Estimates from a network trained on simulations for real and hypothetical materials (not simulated directly):

We ran ML-r2SCAN on Sr₃CdHf₄O₁₂ (space group Pm) and found that its electronic permittivity is 4.2.
We ran ML-r2SCAN on LiAl₅Se₈ (space group F4̄3m) and found that its energy of formation is -1.1 eV/atom.
When yttrium dodecaboride on an InAlAs₂(001) substrate is calculated with ML-r2SCAN, the interface energy is 1.6 J/m².
We ran ML-r2SCAN on the Sc₃Zr₂Co₂ (132̄) surface (space group C2/m) and found that its surface energy is 1.5 J/m2.
When Li₂Ni₅P₃ (space group C2/c) is calculated with ML-r2SCAN, the bulk modulus is 142 GPa.
We ran ML-r2SCAN on Cs2KCo3H9 (space group P63/mmc) and found that its phonon-limited resistivity at 300 K is 43 μΩ cm.
When AlTeI (space group R3m) is calculated with ML-r2SCAN+rVV10 and HSE06, the electronic permittivity is 5.6.
When LiSc(SeO3)2 (space group P63mc) is calculated with ML-GW (G₀W₀@r2SCAN), the predicted band gap is 7.0 eV.
We ran ML-r2SCAN on Al₀.₅₄Ca₀.₂Ge₀.₁₃Si₀.₁₃O₁.₅₃ glass (remark: a learned potential made the glass) and found that its static dielectric constant is 8.
When Mg₂AlVN₄ (space group Pmn2₁) (at a temperature of 300 K) is calculated with ML-r2SCAN, the isotopically pure lattice thermal conductivity is 52 W/(m K).
When TlOCl₂ (space group C2/m) is calculated with ML-r2SCAN+rVV10, the bulk modulus is 17 GPa.
When crystalline Cd3HfN4 on amorphous HfO2 is calculated with ML-r2SCAN (remark: a learned potential made the glass; this method failed a lab check), the effective work function is 4.1 eV.